Estimated by a model fitted to DFT

Task: estimate the estimated r2SCAN+rVV10 result for WSi2(001) on a hexagonal MoS2(0001) substrate (remark: this method failed a lab check: work of separation).
Answer: W_sep 0.5 J/m²

Q: What does estimated r2SCAN+rVV10 give for P4/mbm Mo3B2(100) on P4/mmm TiAlN2(001) [rock salt (100)]?
A: The W_sep is 3.1 J/m².

Task: estimate the estimated r2SCAN+rVV10 result for Nb2AlC(0001) on a Cu2HgGeS4(110) substrate (remark: this method failed a lab check: work of separation).
Answer: W_sep 3.2 J/m²

Q: What does estimated r2SCAN+rVV10 give for HfRu(110) on a Mg2SiO4(010) substrate (remark: this method failed a lab check: work of separation)?
A: The W_sep is 2 J/m².

Task: estimate the estimated r2SCAN+rVV10 result for Nb3Te(110) on a hexagonal NbN(10-10) substrate.
Answer: W_sep 3.7 J/m²

Q: What does estimated r2SCAN+rVV10 give for P6/mmm YSi2(11-20) on Fm-3m CaF2(110) (remark: this method failed a lab check: work of separation)?
A: The W_sep is 0.7 J/m².

Q: What does estimated r2SCAN+rVV10 give for Ti5Si3(10-10) on a cubic C(110) substrate (remark: this method failed a lab check: work of separation)?
A: The W_sep is 5.9 J/m².

Q: What does estimated r2SCAN+rVV10 give for CoPt(001) on a RbN3(001) substrate (remark: this method failed a lab check: work of separation)?
A: The W_sep is 1.9 J/m².

Task: estimate the estimated r2SCAN+rVV10 result for Mo5Ge3(100) on a Li(100) substrate.
Answer: W_sep 2.1 J/m²

Task: estimate the estimated r2SCAN+rVV10 result for WC(11-20) on a Pd2B(101) substrate.
Answer: W_sep 4.3 J/m²

Q: What does estimated r2SCAN+rVV10 give for R-3m PtCoO2(01-12) on Pm-3m CoAl(110)?
A: The W_sep is 3 J/m².

Q: What does estimated r2SCAN+rVV10 give for LaSn3(110) on a Zr(0001) substrate?
A: The W_sep is 2.7 J/m².